Estimated by a model fitted to DFT

With ML-estimated r2SCAN+rVV10, we obtain for β′-NbRu (101)/tetragonal Hf5Te4 (100) a work per unit area to separate the interface into two free surfaces of 1.81 J m-2. With ML-estimated r2SCAN+rVV10, we obtain for tetragonal NbP (001)/tetragonal TiAl3 (101) a work per unit area to separate the interface into two free surfaces of 3.76 J m-2. With ML-estimated r2SCAN+rVV10, we obtain for R-3m Ti5Al2C3(0001) on Cmc21 ZrGeTe4(010) (remark: this method failed a lab check: work of separation) a work per unit area to separate the interface into two free surfaces of 2.6 J m-2. Calculations on orthorhombic antiperovskite Sr3SiO (100)/orthorhombic SrGd2O4 (001) with ML-estimated r2SCAN+rVV10 yield a work per unit area to separate the interface into two free surfaces of 1.09 J m-2.